ML estimates for known or invented materials.

ML-r2SCAN predicts that BeAu on AlGaN2(0001) has an interface energy per unit area of 0.01 J/m².

ML-r2SCAN gives ScGe on BeTe(110) an interface energy per unit area of -0.14 J/m².

ML-r2SCAN gives AgY on amorphous Al2O3 (remark: a learned potential made the glass; this method failed a lab check) an EWF of 3.42 eV.

ML-r2SCAN with hybrid band edges predicts that the a-NbSbO5/Si interface (remark: a learned potential made the glass; this method failed a lab check) has a conduction band offset (CBO, NbSbO5 relative to Si) of 0.29 eV.